Properties predicted by machine learning for possibly hypothetical materials (not simulated directly)

formula; space group; case; theory; remark; result
In0.75Ga0.25As0.75Sb0.25/Al0.875Ga0.125As0.6875Sb0.3125 interface on InP(001); -; -; ML-HSE06 + SOC; this method failed a lab check; conduction band discontinuity ΔEc (positive if higher in Al0.875Ga0.125As0.6875Sb0.3125) 0.86 eV
NiIr4Ga3(321); I4/mmm; -; ML-r2SCAN+rVV10; -; work function φ 4.91 eV
Li2SbSe3; P-1; -; ML-DFT (r2SCAN); without LO-TO splitting; ω_max(Γ) 330 1/cm
Ca6AlInAs6; P21; -; ML-DFT (r2SCAN); -; isotopically pure average lattice thermal conductivity at 300 K (r2SCAN, BTE) 1.24 W/m·K
La3Au/amorphous ZrO2 stack; -; -; ML-DFT (r2SCAN); a learned potential made the glass; ideal work of separation with unrelaxed surfaces 3.77 J/m²
SrSn3S4; Pm; I_S; ML-hybrid DFT (HSE06); further charges may be stable; trap level Et − Ev (+1/0) 1.08 eV
Ti2PdNiPt2Zn2; P-4m2; -; ML-DFT (r2SCAN); -; ΔHf -0.69 eV/atom
Si0.95B0.05O0.505N0.98 glass; -; -; ML-r2SCAN+rVV10; a learned potential made the glass; Young's modulus 195 GPa
CeUH2I4; P-6m2; -; ML-r2SCAN+rVV10; -; predicted E_gap 0.43 eV
ScPdAgZn; F-43m; -; ML-DFT (r2SCAN); -; bulk modulus B 116 GPa
CaSc4O6; C2/m; -; ML-DFT (r2SCAN); -; predicted E_gap 0.00 eV
Ba12Hf2TaFe15; P-31m; -; ML-DFT (r2SCAN); -; ΔHf 0.24 eV/atom
TaMnNb2Si4Ir4; Pm; -; ML-DFT (r2SCAN); -; ΔHf -0.74 eV/atom
Na3Tm2InSe6; C2/m; H_i, in the growth that favours it most; ML-r2SCAN+rVV10 with HSE06 band edges; further charges may be stable; defect formation enthalpy with the Fermi energy at midgap 1.57 eV
Si5TeRh6Se18; Pm; -; ML-DFT (r2SCAN); -; bulk modulus B 37.6 GPa
TlAlAs2; I-42d; As_i; ML-r2SCAN+rVV10 with HSE06 band edges; further charges may be stable; trap level Et − Ev (0/-1) 0.83 eV